Surrogate-model predictions

crystal & theory & remark & work of separation [J/m²] \\
\hline
orthorhombic PdSe$_2$(001)/cubic BaF$_2$(110) interface & ML-r²SCAN+rVV10 & - & 0.28 \\
orthorhombic YGe$_3$(010)/cubic YbPd(111) interface & ML-r²SCAN+rVV10 & - & 2.78 \\
cubic LaSe(100)/cubic CaO(100) interface & ML-r²SCAN+rVV10 & this method failed a lab check: work of separation & 0.55 \\
I4/mmm Gd2BiO2(101) on Pm-3m ScPt(111) & ML-r²SCAN+rVV10 & - & 2.03 \\
tetragonal BaNb$_4$O$_6$(001)/cubic RbCaF$_3$(100) interface & ML-r²SCAN+rVV10 & this method failed a lab check: work of separation & 0.88 \\
P21/c MoO2(100) on Pm-3m SmRh(111) & ML-r²SCAN+rVV10 & - & 2.91 \\
hexagonal Tc(10-10)/hexagonal NbSe$_2$(0001) interface & ML-r²SCAN+rVV10 & - & 2.11 \\
trigonal AgScSe$_2$(10-10)/tetragonal TeO$_2$(110) interface & ML-r²SCAN+rVV10 & - & 0.85 \\
cubic Nb$_3$Ge(100)/tetragonal AlInP$_2$(100) [zincblende (110)] interface & ML-r²SCAN+rVV10 & this method failed a lab check: work of separation & 2.52 \\
cubic HfRu(100)/trigonal SiO$_2$(01-11) interface & ML-r²SCAN+rVV10 & this method failed a lab check: work of separation & 2.9 \\
cubic ScS(100)/cubic LiBr(110) interface & ML-r²SCAN+rVV10 & this method failed a lab check: work of separation & 0.39 \\
Pm-3m Ni3Si(100) on Fm-3m Au(111) & ML-r²SCAN+rVV10 & - & 3.55 \\
Ti(0001) on AlN(11−20) (wurtzite structure) & ML-r²SCAN+rVV10 & this method failed its lab check & 2.95 \\
orthorhombic W$_2$C(101)/orthorhombic MgTe$_2$O$_5$(010) interface & ML-r²SCAN+rVV10 & this method failed a lab check: work of separation & 2.46 \\
P63/mcm Zr5Si3(10-10) on R-3m Y2C(10-14) & ML-r²SCAN+rVV10 & - & 2.23 \\
cubic ZnTe(111)A/trigonal BaMg$_2$P$_2$(0001) interface & ML-r²SCAN+rVV10 & - & 0.91 \\
cubic HfRu(111)/tetragonal Rb$_2$HgO$_2$(101) interface & ML-r²SCAN+rVV10 & this method failed a lab check: work of separation & 2.04 \\
cubic PbSe(100)/cubic RbF(100) interface & ML-r²SCAN+rVV10 & - & 0.3 \\
cubic ZrIr$_3$(110)/orthorhombic Ni$_2$Ge(100) interface & ML-r²SCAN+rVV10 & - & 4.53 \\
cubic Nb(110)/orthorhombic GeSe(001) interface & ML-r²SCAN+rVV10 & this method failed a lab check: work of separation & 2.77 \\
cubic Li(110)/orthorhombic CoGe$_2$(111) interface & ML-r²SCAN+rVV10 & - & 2.04 \\
tetragonal MnF$_2$(100)/monoclinic Zn$_2$V$_2$O$_7$(111) interface & ML-r²SCAN+rVV10 & - & 0.65 \\
cubic Cu$_2$O(110)/monoclinic TiS$_3$(001) interface & ML-r²SCAN+rVV10 & - & 0.93 \\
orthorhombic Cu$_2$HgSiS$_4$(110)/orthorhombic RuSb$_2$(010) interface & ML-r²SCAN+rVV10 & - & 0.72 \\